All results below come from a machine-learned surrogate that estimates what the named method would give; none is a calculation or measurement. Some random noise has been added.

According to estimated r2SCAN, the segregation energy (negative when the best interface site is more stable than a site inside the semiconductor) for an interstitial scandium atom located at the Si (111)/Mo8P5 boundary (remark: an idealized interface) equals about -3.25 eV.
In this work, the dopant segregation energy (best interface site relative to the semiconductor interior, negative if the interface is preferred) for an interface between V3Si and Si (110) containing an interstitial oxygen atom (remark: an idealized interface) at the estimated r2SCAN level is 0.13 eV.
In estimated r2SCAN, the interfacial dopant segregation energy associated with a single carbon atom replacing Ge at the interface of CoSi2 on Ge (111) (remark: an idealized interface) is 1.0 eV.
For scandium at an interstitial site at the ZrSi2/SiGe (100) interface (remark: an idealized interface), the segregation energy expected from estimated r2SCAN is -2.4 eV.
